compound  space group  system  method  remark  result
P63/mmc LiO(11-20) on P63mc CdS(11-20)  -  -  ML-r²SCAN+rVV10 with HSE06 band edges  -  Ev(LiO) - Ev(CdS) -0.35 eV
InP/AlAs0.75P0.25 on ZnTe(110)  -  -  ML-HSE06 + SOC  this method failed a lab check  Ec(AlAs₀.₇₅P₀.₂₅) - Ec(InP) 0.35 eV
amorphous Ta72Mo17Si11 oxide  -  -  ML-r²SCAN+rVV10  a learned potential made the glass  per-atom formation energy -2.91 eV per atom
Rb₄Th₈CuAu₃S₁₆  P1̄  -  ML-r²SCAN  -  ΔEf -1.79 eV per atom
SrY2Te4  I-42d  -  ML-r²SCAN+rVV10  -  modulus of rigidity 25.7 GPa
cubic AlSb(110) covered by cubic Pt(110)  -  -  ML-r²SCAN+rVV10  this method failed a lab check  W_sep 3.56 J/m²
Bi₆P₈Se₉S₁₀  Cc  -  ML-r²SCAN  -  direction-averaged coefficient of linear thermal expansion (CLTE) at room temperature 16.7 ppm/K
LaAgSe2  I-4  at 300 K  ML-r²SCAN  -  κL (isotopically pure) 0.66 W m-1 K-1
Sc  P6₃/mmc  Zr at infinite dilution  ML-r²SCAN  -  impurity solution energy relative to its pure element 0.28 eV
ZrN(100)/monolayer WSi₂N₄  -  -  ML-r²SCAN+rVV10  -  energy per unit area to separate the interface into unrelaxed slabs 0.61 J/m²
AuPb₂ in contact with GaSb(001)  -  -  ML-r²SCAN  -  interface energy per unit area 0.45 J/m²
Pr-Ag-Au compound PrAg₂Au₂  P3̄m1  (101̄2) surface plane  ML-r²SCAN  -  work function φ 3.77 eV
barium bismuth arsenide Ba₆Bi₃As  P2₁/c  -  ML-HSE06  -  estimated VBM–CBM gap 0.97 eV
potassium barium oxide KBa₄O₅  Immm  -  ML-r²SCAN+rVV10  -  estimated VBM–CBM gap 0.00 eV
calcium gold telluride Ca₂AuTe  Cmcm  -  ML-r²SCAN+rVV10, quasi-harmonic to first order  -  mean linear thermal expansion coefficient at room temperature from r2SCAN 17.0 ppm/K
Al(Pd) alloy at 450 K  -  -  ML-r²SCAN  -  ΔG_seg at grain boundaries -0.39 eV